compound, space group, case, theory, remark, formation energy with Fermi level in mid gap [eV]
GeO2, P42/mnm, "Ge vacancy, in the growth that favours it most", ML-r2SCAN with HSE06 band edges, further charges may be stable, 8.26